Formula	Space group	Case	Theory	Remark	Result
CsRbCa2HfNb2O10	Pmc2_1	-	ML-HSE06 hybrid DFT	-	predicted VBM–CBM gap 3.73 eV
In6TeO12	R-3	Mg dopant on an In site (Mg_In), at the allowed chemical potentials that minimize its formation energy	ML-r²SCAN with HSE06 band edges	further charges may be stable	formation energy (EF = Eg/2) 1.64 eV
Be15Cd5N8O8	P-3m1	-	ML-r2SCAN meta-GGA	-	lattice contribution to the thermal conductivity at 300 K (directional average, single isotope per element, r2SCAN + BTE) 11.7 W m-1 K-1
MgZnSe2	Pmn2_1	-	ML-r2SCAN meta-GGA	-	modulus of rigidity 22.1 GPa
amorphous Sc65Y19Sb16 oxide	-	-	an ML model of a learned potential	-	mass density ρm 4.29 g/cm³
Sr2RuIO6	Pmn2_1	-	ML-HSE06 hybrid DFT	-	high-frequency dielectric constant 4.84
In0.5625Al0.4375As0.0625P0.9375/aluminum phosphide interface on GaAs(001)	-	-	ML-HSE06 + SOC	this method failed a lab check	CBO (second layer − the first layer) -0.51 eV
Bi4PoTe4Se	C2/m	calculated at 300 K	ML-r2SCAN meta-GGA	-	lattice thermal conductivity κl in the absence of isotopic disorder 1.12 W m-1 K-1